ML estimates for known or invented materials (not calculations)

ML-HSE06 + spin-orbit coupling run on AlAs/Ga0.5In0.5P heterojunction, pseudomorphic on Zn0.375Mg0.625S(001) (remark: this method failed a lab check) finished: CBO (In0.5Ga0.5P relative to AlAs) = 0.23 eV
ML-HSE06 + spin-orbit coupling run on Ga0.875Al0.125N/Hg0.25Cd0.25Zn0.5O heterojunction, pseudomorphic on ZnO(0001) (remark: this method failed a lab check) finished: CBO (Hg0.25Cd0.25Zn0.5O relative to Al0.125Ga0.875N) = -1.37 eV
ML-HSE06 + spin-orbit coupling run on In0.375Ga0.625As/AlAs0.5625P0.4375 on Ge(110) (remark: this method failed a lab check) finished: CBO (AlAs0.5625P0.4375 relative to In0.375Ga0.625As) = 0.25 eV
ML-HSE06 + spin-orbit coupling run on In0.25Al0.125Ga0.625As0.8125P0.1875/Al0.375Ga0.625As0.5Sb0.5 heterojunction, pseudomorphic on GaSb(001) (remark: this method failed a lab check) finished: CBO (Al0.375Ga0.625As0.5Sb0.5 relative to In0.25Al0.125Ga0.625As0.8125P0.1875) = 0.51 eV
ML-HSE06 + spin-orbit coupling run on AlSb/Zn0.875Cd0.125S0.125Te0.875 heterojunction, pseudomorphic on GaSb(001) (remark: this method failed a lab check) finished: CBO (Zn0.875Cd0.125S0.125Te0.875 relative to AlSb) = -0.23 eV
ML-HSE06 + spin-orbit coupling run on Al0.9375Ga0.0625As0.375Sb0.625/AlSb heterojunction, pseudomorphic on GaSb(110) (remark: this method failed a lab check) finished: CBO (AlSb relative to Al0.9375Ga0.0625As0.375Sb0.625) = 0.16 eV
ML-HSE06 + spin-orbit coupling run on Hg0.25Mg0.75Te/Hg0.375Cd0.625S0.25Te0.75 on CdTe(001) (remark: this method failed a lab check) finished: CBO (Hg0.375Cd0.625S0.25Te0.75 relative to Hg0.25Mg0.75Te) = -0.93 eV
ML-HSE06 + spin-orbit coupling run on In0.25Ga0.75As0.625Sb0.375/AlAs on In0.486Ga0.514As(110) (remark: this method failed a lab check) finished: CBO (AlAs relative to In0.25Ga0.75As0.625Sb0.375) = 0.42 eV
ML-HSE06 + spin-orbit coupling run on In0.125Ga0.875As0.125Sb0.875/InP on InP(001) (remark: this method failed a lab check) finished: CBO (InP relative to In0.125Ga0.875As0.125Sb0.875) = -0.36 eV
ML-HSE06 + spin-orbit coupling run on Cd0.8125Zn0.1875Se/MgTe0.75Se0.25 heterojunction, pseudomorphic on Zn0.125Cd0.875Se(001) (remark: this method failed a lab check) finished: CBO (MgSe0.25Te0.75 relative to Zn0.1875Cd0.8125Se) = 1.46 eV
ML-HSE06 + spin-orbit coupling run on In0.4375Al0.1875Ga0.375P/In0.75Ga0.25As0.8125Sb0.1875 on In0.4375Ga0.5625P(001) (remark: this method failed a lab check) finished: CBO (In0.75Ga0.25As0.8125Sb0.1875 relative to In0.4375Al0.1875Ga0.375P) = -0.78 eV
ML-HSE06 + spin-orbit coupling run on Zn0.625Cd0.375S0.125Se0.875/Cd0.4375Mg0.5625S0.375Se0.625 heterojunction, pseudomorphic on GaAs(110) (remark: this method failed a lab check) finished: CBO (Cd0.4375Mg0.5625S0.375Se0.625 relative to Zn0.625Cd0.375S0.125Se0.875) = 0.21 eV
ML-HSE06 + spin-orbit coupling run on Ga0.5In0.5As/Ga0.8125Al0.1875As heterojunction, pseudomorphic on InP(001) (remark: this method failed a lab check) finished: CBO (Al0.1875Ga0.8125As relative to In0.5Ga0.5As) = 0.35 eV
ML-HSE06 + spin-orbit coupling run on ZnSe0.8125S0.1875/Cd0.8125Hg0.1875S heterojunction, pseudomorphic on InP(110) (remark: this method failed a lab check) finished: CBO (Hg0.1875Cd0.8125S relative to ZnS0.1875Se0.8125) = -0.60 eV
ML-HSE06 + spin-orbit coupling run on Mg0.75Hg0.25Se/ZnTe heterojunction, pseudomorphic on InP(001) (remark: this method failed a lab check) finished: CBO (ZnTe relative to Hg0.25Mg0.75Se) = 1.16 eV
ML-HSE06 + spin-orbit coupling run on In0.3125Ga0.6875As0.75Sb0.25/GaP0.3125As0.6875 heterojunction, pseudomorphic on GaAs(001) (remark: this method failed a lab check) finished: CBO (GaAs0.6875P0.3125 relative to In0.3125Ga0.6875As0.75Sb0.25) = 0.37 eV
ML-HSE06 + spin-orbit coupling run on Al0.0625Ga0.9375As0.5625Sb0.4375/In0.25Ga0.75As0.25Sb0.75 heterojunction, pseudomorphic on InP(001) (remark: this method failed a lab check) finished: CBO (In0.25Ga0.75As0.25Sb0.75 relative to Al0.0625Ga0.9375As0.5625Sb0.4375) = 0.04 eV
ML-HSE06 + spin-orbit coupling run on Ge/Zn0.9375Mg0.0625S0.1875Se0.8125 on Si0.75Ge0.25(110) (remark: this method failed a lab check) finished: CBO (Zn0.9375Mg0.0625S0.1875Se0.8125 relative to Ge) = 0.09 eV
ML-HSE06 + spin-orbit coupling run on Cd0.125Mg0.875S/In0.625Ga0.375P on Si(110) (remark: this method failed a lab check) finished: CBO (In0.625Ga0.375P relative to Cd0.125Mg0.875S) = -0.32 eV
ML-HSE06 + spin-orbit coupling run on Al0.9375Ga0.0625As0.3125Sb0.6875/In0.75Al0.25As0.4375Sb0.5625 on In0.875Al0.125As(001) (remark: this method failed a lab check) finished: CBO (In0.75Al0.25As0.4375Sb0.5625 relative to Al0.9375Ga0.0625As0.3125Sb0.6875) = -0.55 eV
ML-HSE06 + spin-orbit coupling run on Ga0.8125In0.1875N/In0.125Al0.125Ga0.75N heterojunction, pseudomorphic on In0.25Al0.75N(0001) (remark: this method failed a lab check) finished: CBO (In0.125Al0.125Ga0.75N relative to In0.1875Ga0.8125N) = 0.30 eV
ML-HSE06 + spin-orbit coupling run on Hg0.1875Cd0.125Mg0.6875S/In0.1875Al0.75Ga0.0625As heterojunction, pseudomorphic on InP(001) (remark: this method failed a lab check) finished: CBO (In0.1875Al0.75Ga0.0625As relative to Hg0.1875Cd0.125Mg0.6875S) = 0.46 eV
ML-HSE06 + spin-orbit coupling run on GaN/In0.25Al0.125Ga0.625N heterojunction, pseudomorphic on In0.125Al0.75Ga0.125N(0001) (remark: this method failed a lab check) finished: CBO (In0.25Al0.125Ga0.625N relative to GaN) = -0.53 eV
ML-HSE06 + spin-orbit coupling run on Cd0.5Hg0.5Se/Al0.375In0.625P heterojunction, pseudomorphic on InP(001) (remark: this method failed a lab check) finished: CBO (In0.625Al0.375P relative to Hg0.5Cd0.5Se) = 1.33 eV